Q: What does ML-r2SCAN give for amorphous Si22.2Ti9.7Al1.7O66.4 (remark: a learned potential made the glass)?
A: The estimated band gap including tail states is 3.4 eV.

Task: estimate the ML-HSE06 result for amorphous silicon-arsenic-tellurium-selenium (5 at.% Si, 17 at.% As, 56 at.% Te and 22 at.% Se) (remark: a learned potential made the glass).
Answer: estimated E_gap (excl. tail states) 1.5 eV

Task: estimate the ML-HSE06 result for amorphous gallium-silicon-arsenic-tellurium-selenium (4 at.% Ga, 11 at.% Si, 27 at.% As, 44 at.% Te and 14 at.% Se) (remark: a learned potential made the glass).
Answer: estimated E_gap (excl. tail states) 1.6 eV

Q: What does ML-r2SCAN give for amorphous La20.9Ta14.5O58.1N6.5 (remark: a learned potential made the glass)?
A: The estimated band gap including tail states is 3.5 eV.

Task: estimate the ML-HSE06 result for amorphous Al15.4Ta13.9Mg6.4O64.3 (remark: a learned potential made the glass).
Answer: estimated band gap including tail states 5.0 eV

Q: What does ML-r2SCAN give for amorphous Si95Sc5 oxynitride with 21% N (remark: a learned potential made the glass)?
A: The estimated band gap including tail states is 3.5 eV.

Task: estimate the ML-HSE06 result for amorphous Al19Ge17.5O63.5 (remark: a learned potential made the glass).
Answer: estimated band gap including tail states 4.8 eV

Q: What does ML-r2SCAN give for amorphous Ta49As33Y18 oxide (remark: a learned potential made the glass)?
A: The estimated band gap including tail states is 3.7 eV.

Q: What does ML-r2SCAN give for amorphous Si14.9Al7.8Ta6.7Mg6O64.5 (remark: a learned potential made the glass)?
A: The estimated band gap including tail states is 4.0 eV.

Task: estimate the ML-r2SCAN result for amorphous Y19Si16.1Ti1.5O63.5 (remark: a learned potential made the glass).
Answer: estimated band gap including tail states 3.9 eV

Task: estimate the ML-HSE06 result for amorphous Si48Sc36La11Ti5 oxynitride with 31% N (remark: a learned potential made the glass).
Answer: estimated band gap including tail states 3.8 eV

Task: estimate the ML-HSE06 result for amorphous arsenic-antimony-selenium-sulfur (64 at.% As, 4 at.% Sb, 14 at.% Se and 18 at.% S) (remark: a learned potential made the glass).
Answer: estimated E_gap (excl. tail states) 1.9 eV

Task: estimate the ML-r2SCAN result for amorphous Si67Al29Ti4 oxynitride with 28% N (remark: a learned potential made the glass).
Answer: estimated band gap including tail states 2.5 eV

Task: estimate the ML-HSE06 result for amorphous Si23.5La8.3Mg4.3O63.8 (remark: a learned potential made the glass).
Answer: estimated band gap including tail states 5.7 eV

Q: What does ML-r2SCAN+D3 give for amorphous Sb20Ga10Se70 (remark: a learned potential made the glass)?
A: The estimated E_gap (excl. tail states) is 1.1 eV.

Task: estimate the ML-HSE06 result for amorphous (Ti0.8Si0.2)O2 (remark: a learned potential made the glass).
Answer: estimated band gap including tail states 4.0 eV

Task: estimate the ML-r2SCAN result for amorphous Al19.6La11.2Si5.8Ti1.9O61.5 (remark: a learned potential made the glass).
Answer: estimated band gap including tail states 3.7 eV

Task: estimate the ML-HSE06 result for amorphous Al14.6Si13.1Y9.7O62.6 (remark: a learned potential made the glass).
Answer: estimated band gap including tail states 5.6 eV

Task: estimate the ML-HSE06 result for amorphous Ti51La34Si8Sr7 oxide (remark: a learned potential made the glass).
Answer: estimated band gap including tail states 4.5 eV

Q: What does ML-HSE06 give for amorphous gallium-germanium-arsenic-tellurium-selenium (23 at.% Ga, 17 at.% Ge, 16 at.% As, 22 at.% Te and 22 at.% Se) (remark: a learned potential made the glass)?
A: The estimated E_gap (excl. tail states) is 1.8 eV.

Q: What does ML-HSE06 give for amorphous Al25.6Si11Sr2.8O55.8N4.9 (remark: a learned potential made the glass)?
A: The estimated band gap including tail states is 4.7 eV.

Q: What does ML-HSE06 give for amorphous S24Se76 (remark: a learned potential made the glass)?
A: The estimated E_gap (excl. tail states) is 2.4 eV.

Task: estimate the ML-HSE06 result for amorphous Al22.3Mg18.8Sc2.6O56.2 (remark: a learned potential made the glass).
Answer: estimated band gap including tail states 4.9 eV

Q: What does ML-HSE06 give for amorphous germanium-arsenic-tellurium-selenium (17 at.% Ge, 36 at.% As, 10 at.% Te and 37 at.% Se) (remark: a learned potential made the glass)?
A: The estimated E_gap (excl. tail states) is 1.8 eV.

Task: estimate the ML-r2SCAN+D3 result for amorphous silicon-antimony-tellurium-selenium (8 at.% Si, 12 at.% Sb, 18 at.% Te and 62 at.% Se) (remark: a learned potential made the glass).
Answer: estimated E_gap (excl. tail states) 1.3 eV

Q: What does ML-r2SCAN+D3 give for amorphous germanium-antimony-selenium (16 at.% Ge, 28 at.% Sb and 56 at.% Se) (remark: a learned potential made the glass)?
A: The estimated E_gap (excl. tail states) is 1.5 eV.

Task: estimate the ML-r2SCAN result for amorphous Si28.8La5.5O65.8 (remark: a learned potential made the glass).
Answer: estimated band gap including tail states 4.6 eV

Task: estimate the ML-r2SCAN result for amorphous Si16.8La15.3Y5.2O58.9N3.8 (remark: a learned potential made the glass).
Answer: estimated band gap including tail states 4.0 eV

Q: What does ML-r2SCAN give for amorphous Si22.54Sc9.51Al2.46Ta0.7O64.79 (remark: a learned potential made the glass)?
A: The estimated band gap including tail states is 4.3 eV.

Task: estimate the ML-r2SCAN+D3 result for amorphous Si22Al6Se48Te24 (remark: a learned potential made the glass).
Answer: estimated E_gap (excl. tail states) 1.7 eV

Task: estimate the ML-HSE06 result for amorphous Mg60Si32Ti8 oxide (remark: a learned potential made the glass).
Answer: estimated band gap including tail states 4.7 eV

Task: estimate the ML-r2SCAN result for amorphous Si26.9Ta5.5O67.6 (remark: a learned potential made the glass).
Answer: estimated band gap including tail states 4.4 eV